Compound & Symmetry & System & Method & Remark & Result \\
\hline
CuK$_2$As & Cmcm & O$_\text{As}$ & an ML model of the study of a defect (r2SCAN, against HSE06's band edges) & further charges may be stable & formation energy of the defect with the Fermi level at mid-gap, under growth conditions that favour it 2.00 eV \\
Ga$_4$SiO$_8$ & C2/m & P$_\text{Si}$ & an ML model of the study of a defect (r2SCAN, against HSE06's band edges, with one trapped carrier's self-interaction removed) & further charges may be stable & formation energy of the defect with the Fermi level at mid-gap, under growth conditions that favour it 0.46 eV \\
nickel germanate (Ni$_2$GeO$_4$) & Imma & Li$_\text{Ni}$, under the most favorable growth conditions for the defect & ML-r2SCAN with HSE06 band edges & further charges may be stable & defect formation enthalpy with the Fermi energy at midgap 0.58 eV \\
BeTe & P63mc & Li on Be's site, in the growth that favours it most & ML-r2SCAN with HSE06 band edges & further charges may be stable & defect formation enthalpy with the Fermi energy at midgap -0.25 eV \\
BeCuLi$_3$S$_3$ & Cm & Be$_\text{S}$, under the most favorable growth conditions for the defect & ML-r2SCAN+rVV10 with HSE06 band edges & further charges may be stable & defect formation enthalpy with the Fermi energy at midgap 4.58 eV \\
InAgGeTe$_4$ & I$\bar{4}$ & Sr$_\text{Ag}$, under the most favorable growth conditions for the defect & ML-r2SCAN+rVV10 with HSE06 band edges & further charges may be stable & defect formation enthalpy with the Fermi energy at midgap 1.77 eV \\
CdCu$_2$SiTe$_2$S$_2$ & Fmm2 & Li$_\text{Cd}$, under the most favorable growth conditions for the defect & ML-r2SCAN with HSE06 band edges & further charges may be stable & defect formation enthalpy with the Fermi energy at midgap -0.16 eV \\
InSe & C2/m & Br on Se's site, in the growth that favours it most & ML-r2SCAN+rVV10 with HSE06 band edges & further charges may be stable & defect formation enthalpy with the Fermi energy at midgap 0.27 eV \\
K6LiV3Cu2S12 & Fddd & Ni on Cu's site, in the growth that favours it most & ML-r2SCAN with HSE06 band edges & further charges may be stable & defect formation enthalpy with the Fermi energy at midgap 0.46 eV \\
BaTeS$_3$ & Pnma & Co$_\text{Te}$, under the most favorable growth conditions for the defect & ML-r2SCAN+rVV10 with HSE06 band edges & further charges may be stable & defect formation enthalpy with the Fermi energy at midgap 1.64 eV \\
Sm$_2$ZnGeN$_4$ & P6$_3$mc & Cl$_\text{i}$ & an ML model of the study of a defect (r2SCAN, against HSE06's band edges) & further charges may be stable & formation energy of the defect with the Fermi level at mid-gap, under growth conditions that favour it 4.60 eV \\
ZrS3 & Cmcm & S vacancy, in the growth that favours it most & ML-r2SCAN+rVV10 with HSE06 band edges & further charges may be stable & defect formation enthalpy with the Fermi energy at midgap 0.29 eV \\
BiBa$_2$RbTe & Pnma & O$_\text{Te}$, under the most favorable growth conditions for the defect & ML-r2SCAN+rVV10 with HSE06 band edges & further charges may be stable & defect formation enthalpy with the Fermi energy at midgap 1.52 eV \\
MoTa$_2$BaO$_9$ & Cmc2$_1$ & Cl$_\text{O}$, under the most favorable growth conditions for the defect & ML-r2SCAN with HSE06 band edges & further charges may be stable & defect formation enthalpy with the Fermi energy at midgap 0.17 eV \\
Pa2Pt3Se8 & Pbam & Pt vacancy, in the growth that favours it most & ML-r2SCAN with HSE06 band edges & further charges may be stable & defect formation enthalpy with the Fermi energy at midgap 0.98 eV \\
Ba2Mg6SiGeN8 & C2 & Mg vacancy, in the growth that favours it most & ML-r2SCAN with HSE06 band edges & further charges may be stable & defect formation enthalpy with the Fermi energy at midgap 3.00 eV \\